Estimated by a model fitted to DFT

[ML-r2SCAN+rVV10] Pm-3m CuAu3(111) on P4/nmm BiOI(001) (remark: this method failed a lab check: work of separation): work of separation = 0.4 J/m²